Estimates, from a fitted model

For each compound: ML-estimated lattice thermal conductivity [W/(m K)]; ML-estimated incompressibility [GPa]; ML-estimated formation enthalpy [eV/atom]
AsIrSe: 17 171 -0.64
SiSbS3: 2.0 23.6 -0.55
NaTe2: 0.68 18.7 -0.51
cubic CNbSn (F-43m): 11 146 -0.33
AuGeHf: 5.2 146 -0.59
AgP2Sr2Te8: 0.47 26.9 -0.61
As3Cd2Ga2: 2.2 62 -0.25
InNbY: 5.8 84 -0.36
AgGaGe2: 1.7 76 0.02
InRbSe3Zn: 1.3 24.6 -1.0
InLiTe3Zn: 3.2 32.1 -0.66
CsErS1.8Se0.2: 2.1 46.4 -2.1
Si7Mg3MnEu6: 2.3 54 -0.59
PrCuSeO: 2.1 84 -2.1
Ta0.7776Gd0.0324PdSb: 2.2 125 -0.43
Nb0.8Ga0.05CoSb0.95: 3.6 150 -0.35
Ti0.7614Nb0.0486CoSb: 5.7 133 -0.55
MnSi2: 12 152 -0.28
AlBiPt2Zr2: 6.6 140 -1.0
Cu2SrTe2: 1.0 48.7 -0.8
BiSe3Si: 1.3 36.9 -0.44
InGeSe3 (R-3): 1.9 38.5 -0.50
Zn0.73Cd0.27S: 11 72 -1.0
CrAgTe2: 0.51 45.6 -0.32
In0.27Sn0.73Te: 1.4 36.4 -0.32
MgSb2Si: 8 51 -0.15
CuIn0.65Al0.35Te2: 3.8 46.5 -0.38
CuHgMgSe3: 0.8 54 -0.64
As6PdRu: 4.4 111 -0.30
Ba5Ca10Cr10O29 (C2): 4.9 120 -2.8
CeNi0.2Bi2.03Pt0.6: 1.1 77 -0.76
Ag2P2Zr: 2.5 99 -0.57